Machine-learning estimates, not calculations

We ran surrogate HSE06 on substitutional Li on the In sublattice beside a Ge atom occupying an In site in In0.5Ga0.5As, with In and Ga in alternate (001) planes (the real alloy is mostly random) and found that its charge-conserving binding energy for Ge_In(+1) + Li_In(-2) → Ge_In–Li_In(-1) is 0.54 eV.

When the Zr_La-Na_i pair in hexagonal La2O3 is calculated with ML-HSE06, the binding energy (positive if they attract) (Zr_La(-1) + Na_i(+1) → Zr_La–Na_i(0)) is 0.48 eV.

When a complex of a La atom occupying a Hf site and an O atom at an interstitial site in monoclinic HfO2 is calculated with ML-predicted HSE06, the binding energy associated with La_Hf(-1) + O_i(0) → La_Hf–O_i(-1) is 0.58 eV.

We ran ML-estimated HSE06 on Al at a site normally held by B paired with the Mn-on-B substitution at nearest-neighbour distance in bulk hexagonal BN and found that its complex binding energy for total charge 0 is 0.41 eV.